Surrogate-model predictions

compound & theory & remark & interfacial work of separation [J m⁻²] \\
\hline
hexagonal Pm(0001)/hexagonal Hf(0001) interface & ML-estimated r²SCAN+rVV10 & - & 2.8 \\
Pm-3m HfRu(100) on I41/amd ScVO4(101) & ML-estimated r²SCAN+rVV10 & this method failed a lab check: work of separation & 3.4 \\
Fe(110) on top of Ni2Si(101) & ML-estimated r²SCAN+rVV10 & this method has passed no lab check, and failed one on pairs that react & 4.6 \\
AgMg(110) on LiF(001) (rock salt structure) & ML-estimated r²SCAN+rVV10 & this method failed a lab check: a work of adhesion's change between two substrates & 0.5 \\
perovskite CaSnO3(010)/orthorhombic AlInN2(100) [wurtzite (11-20)] interface & ML-estimated r²SCAN+rVV10 & - & 3.3 \\
Ibam Ba2ZnSb2(110) on R-3m CuInO2(01-12) & ML-estimated r²SCAN+rVV10 & - & 0.7 \\
cubic MgAg(100)/fcc Al(110) interface & ML-estimated r²SCAN+rVV10 & - & 1.9 \\
TiSi2(001) [Cmcm]/antifluorite Rh2P(100) interface & ML-estimated r²SCAN+rVV10 & - & 4.8 \\